Machine-learned estimates follow: all values approximate what the named method would give, and none is a calculation or measurement. Some random noise has been added.

Here the segregation energy (negative when the best interface site is more stable than a site inside the semiconductor) for Cr at an interstitial site at the interface between Ni3Sn4 and Si(001) (remark: an idealized interface) is given by ML-predicted r2SCAN as -2.1 eV.
ML-predicted r2SCAN | the B-on-Ge substitution at the interface of Ge(001) with an overlayer of amorphous Sc0.9Si0.1O1.55 (remark: an idealized interface; a learned potential made the glass) | bulk-to-interface segregation energy | -1.7 eV
Evaluating the segregation energy per dopant atom for the PdGa/Si(111) heterointerface hosting one H atom in an interstitial position (remark: an idealized interface) with ML-predicted r2SCAN gives -0.8 eV.
With the ML-predicted r2SCAN functional, the segregation energy (best interface site versus semiconductor bulk, negative values favour pile-up) for interstitial N at the buried interface of V3Ge-covered Si(110) (remark: an idealized interface) works out to about -1.19 eV.
For Nb at an interstitial site at an interface site in the NiGe (MnP type)/Si(111) stack (remark: an idealized interface), the interface segregation energy expected from ML-predicted r2SCAN is -2.1 eV.
Evaluating the segregation energy (dopant energy at the best interface site minus that inside the semiconductor) for a single C interstitial at the interface that Si(001) forms with amorphous Hf2La2O7 (remark: an idealized interface; a learned potential made the glass) with ML-predicted r2SCAN gives 0.48 eV.
Our ML-predicted r2SCAN estimate of the segregation energy (dopant energy at the best interface site minus that inside the semiconductor) for Zr at an interstitial site at the Mo3Si/Ge(111) interface (remark: an idealized interface) is -3.0 eV.
In ML-predicted r2SCAN, the segregation energy (energy change on moving the dopant from inside the semiconductor to its most stable interface site) associated with the Zn_Si substitutional defect at the plane of contact between TiAl2 (relaxed from COD 1528043) and Si(111) (remark: an idealized interface) is about -2.2 eV.
For the dopant segregation energy (positive if the dopant prefers the semiconductor interior to every interface site) for the Ta interstitial at the interface of Si(001) with an overlayer of TiAl3 (D022) (remark: an idealized interface), the ML-predicted r2SCAN value is about -1.8 eV.
Based on ML-predicted r2SCAN, the interfacial dopant segregation energy for an extra H atom between lattice sites sitting between the Ca film and the Si(001) surface (remark: an idealized interface) is estimated at -2.2 eV.
The table lists the ML-predicted r2SCAN segregation energy per atom (most stable interface position minus a position inside the semiconductor) for a single N atom replacing Si at the interface between YGe and Si(001) (remark: an idealized interface) as -2.3 eV.
For the interface segregation energy for As on a host lattice site in the interfacial region of Cu3Se2/Si(110) (remark: an idealized interface), the ML-predicted r2SCAN value is -0.80 eV.
Our ML-predicted r2SCAN estimate of the dopant segregation energy (best interface site relative to the semiconductor interior, negative if the interface is preferred) for P on a host lattice site at the buried interface of Li (bcc)-covered Ge(110) (remark: an idealized interface) is -1.1 eV.
